Rough figures, taken from calculations and perturbed at random

## beta-Ga2O3 (C2/m), C on O's site next to In on Ga's site
approximate HSE06 results
double acceptor level (−/2−) above Ev: 4.05 eV

## monoclinic hafnium(IV) oxide, C-on-O substitution (CO)
approximate HSE06 results
transition level (4+/3+) above Ev: 2.43 eV

## monoclinic ZrO2 (P21/c), Cl on O's site next to N on O's site
approximate HSE06 results
acceptor level (0/−) above Ev: 4.67 eV

## 4H-carborundum (P6_3mc, hexagonal), vanadium-on-Si substitution adjacent to a S-on-C substitution
approximate HSE06 results
double donor level (2+/+) above Ev: 1.11 eV

## beta-Si3N4 (P63/m), vacancy of N next to a vacancy of Si
approximate HSE06 results
double donor level (2+/+) above Ev: -0.14 eV

## wurtzite aluminium nitride (P6_3mc, hexagonal), Li-on-Al substitution (LiAl)
approximate HSE06 results
donor level (+/0) above Ev: 1.06 eV

## ZrSiO4 (I41/amd), N on O's site next to N on O's site
approximate HSE06 results
transition level (0/2−) above Ev: 3.34 eV

## hafnium zirconate (Pc, monoclinic), Ta-on-Hf substitution adjacent to a Ga-on-Hf substitution (TaHf–GaHf), an ordered alloy
approximate HSE06 results
acceptor level (0/−) above Ev: 4.86 eV

## 2H-WSe2 (P63/mmc), vacancy of W next to a vacancy of W
approximate HSE06 results
remark: v_W–v_W(-3) may not be converged
triple acceptor level (2−/3−) above Ev: 1.35 eV

## fluorite calcium difluoride, Y-on-Ca substitution adjacent to a La-on-Ca substitution (YCa–LaCa)
approximate HSE06 results
remark: the host may rearrange around La_Ca–Y_Ca(0); the host may rearrange around La_Ca–Y_Ca(-1)
acceptor level (0/−) above Ev: 8.88 eV

## magnesium monoxide (Fm-3m, cubic), Sc-on-Mg substitution adjacent to a Sc-on-Mg substitution (ScMg–ScMg)
approximate HSE06 results
donor level (+/0) above Ev: 6.25 eV

## diamond cubic Si (Fd-3m), In on Si's site next to Sn on Si's site
approximate HSE06 results
acceptor level (0/−) above Ev: 0.53 eV

## bixbyite diindium trioxide, Ge-on-In substitution adjacent to a C-on-O substitution (GeIn–CO)
approximate HSE06 results
remark: at or just beyond a band edge in HSE06
transition level (3+/0) above Ev: 2.78 eV

## antiferrodistortive strontium titanium trioxide, H interstitial adjacent to an Al-on-Ti substitution (H_i–Al_Ti)
approximate HSE06 results
remark: sensitive to the host's soft mode; the perfect host can distort, which the reference lacks
donor level (+/0) above Ev: 0.19 eV

## alpha-quartz SiO2 (P3221), B on Si's site next to N on O's site
approximate HSE06 results
remark: B_Si–N_O(+3) may not be converged; B_Si–N_O(+2) has rearranged away from the named sites; the host may rearrange around B_Si–N_O(+2); the host may rearrange around B_Si–N_O(+3)
triple donor level (3+/2+) above Ev: 0.16 eV

## rhombohedral lanthanum aluminium oxide, Mg-on-Al substitution adjacent to a Ca-on-La substitution (MgAl–CaLa)
approximate HSE06 results
transition level (0/2−) above Ev: 1.07 eV

## zinc-blende GeSi, Si-site vacancy adjacent to a B-on-Ge substitution (VSi–BGe), an ordered alloy
approximate HSE06 results
donor level (+/0) above Ev: -0.26 eV

## zinc-blende cadmium(II) telluride, Te-site vacancy adjacent to an In-on-Cd substitution (VTe–InCd)
approximate HSE06 results
transition level (3+/+) above Ev: 0.53 eV

## quartz-type germanium(IV) oxide, N-on-O substitution adjacent to an Al-on-Ge substitution (NO–AlGe)
approximate HSE06 results
remark: Al_Ge–N_O(+2) has rearranged away from the named sites; the host may rearrange around Al_Ge–N_O(+2)
double donor level (2+/+) above Ev: 1.21 eV